Machine-learning estimates, not calculations

Compound & Symmetry & System & Theory & Remark & Result \\
\hline
monoclinic HfO2 & - & Se_O-F_i complex & ML-predicted HSE06 & shallow levels aren't counted & +3/+1 level relative to the VBM 1.41 eV \\
alpha-Al2O3 & - & copper interstitial beside iron in place of one aluminum atom & surrogate HSE06 & - & binding energy of the neutral pair 4.57 eV \\
SiC & P63mc & As on C moving with a neighbouring V_C in the +3 charge state, 4H & estimated r2SCAN & - & migration barrier 5.74 eV \\
wurtzite AlN & - & hafnium substituting for aluminum paired with tin at an aluminum site & estimated HSE06 & shallow levels aren't counted & ε(-1/-2) referenced to the valence band edge 5.39 eV \\